Estimates, from a fitted model

compound | ML-estimated highest optical mode frequency [meV]
LiSi2As2 = 62.1
GaSb0.85Bi0.15 = 28.9
FeTbSr6P7O22 = 139
Al4Bi2O8.85S0.15 = 116
PdTi2Cs2 = 41.7
Mg3CuO18SeSi6 = 141
Ca0.9Ba0.1F2 = 46.3
Ag2GeO3 (silver metagermanate) = 98.3
CuSr2Se2Br2 = 28.6
CrFeVO7 = 125
Ca0.14Cd0.86S3C = 133
FeSrN2O7 (space group P21/c) = 176
Eu2Al4Te9 = 40.5
KSrSb = 18.4
Fe2CuSe3 = 34.5
Ni12Co3Zn2Ta3 = 37.3